Surrogate-model predictions

InGaZnO4 (space group P2/m), Li on In's site next to Na on In's site, an ordered alloy
functional: ML-DFT-HSE06
E_bind for Li(In)′′ + Na(In)′′ -> (Li(In)-Na(In))′′′′ (positive means attraction): -1.46 eV

ZnTe (space group F-43m), Sb migration by the interstitial mechanism, zinc-blende, charge +3
functional: surrogate DFT-HSE06
migration barrier: 1.26 eV

beta-Ga2O3 (space group C2/m), Y on Ga's site next to interstitial Cr
functional: estimated DFT-HSE06
E_bind for Y(Ga)× + Cr(i)•• -> (Y(Ga)-Cr(i))•• (positive means attraction): 0.07 eV

monoclinic hafnium dioxide, Te(O)-Ti(Hf) complex
functional: surrogate DFT-HSE06
remark: shallow levels aren't counted
E(−/2−) - E_VBM: 5.24 eV

rutile SnO2 (space group P42/mnm), N on O's site next to interstitial Be
functional: ML-DFT-HSE06
E_bind for Fermi level at the conduction band minimum (positive means attraction): 1.84 eV

gallium(III) nitride, Fe(Ga)-Hf(Ga) complex
functional: ML-DFT-HSE06
E_bind for Fe(Ga)′ + Hf(Ga)• -> (Fe(Ga)-Hf(Ga))× (positive means attraction): 0.7 eV

diamond cubic Si (space group Fd-3m), Ge on Si's site next to Pd on Si's site
functional: surrogate DFT-HSE06
E_bind for Ge(Si)× + Pd(Si)•• -> (Ge(Si)-Pd(Si))•• (positive means attraction): 0.04 eV

aluminum nitride, Re(Al)-Zr(Al) complex
functional: estimated DFT-HSE06
remark: shallow levels aren't counted
E(3+/2+) - E_VBM: 1.55 eV

ZrSiO4 (space group I41/amd), Mg on Si's site next to Ti on Si's site
functional: ML-predicted DFT-HSE06
E_bind for Mg(Si)• + Ti(Si)× -> (Mg(Si)-Ti(Si))• (positive means attraction): 0.34 eV

hexagonal La2O3 (space group P-3m1), C on O's site next to Na on La's site
functional: ML-DFT-HSE06
E_bind for C(O)′ + Na(La)′′ -> (C(O)-Na(La))′′′ (positive means attraction): -0.29 eV

anatase titania, Si(Ti)-Co(i) complex
functional: surrogate DFT-HSE06
remark: shallow levels aren't counted
E_CBM - E(4+/3+): 3.16 eV

4H-silicon carbide, B(Si)-N(i) complex
functional: ML-predicted DFT-HSE06
E_bind for neutral defects (positive means attraction): 2.94 eV

cadmium telluride, diffusion of interstitial F, 1- charge state
functional: estimated DFT-HSE06
migration barrier: 0.91 eV

corundum (aluminium oxide), Ge(Al)-S(O) complex
functional: surrogate DFT-HSE06
E_bind for Ge(Al)′′′ + S(O)× -> (Ge(Al)-S(O))′′′ (positive means attraction): 1.04 eV

hafnon (hafnium orthosilicate), B(Si)-Ta(Hf) complex
functional: ML-predicted DFT-HSE06
E_bind for Fermi level at the conduction band minimum (positive means attraction): -1.15 eV

m-zirconium oxide, Cl(O)-Ni(i) complex
functional: estimated DFT-HSE06
E_bind for Cl(O)× + Ni(i)× -> (Cl(O)-Ni(i))× (positive means attraction): 0.57 eV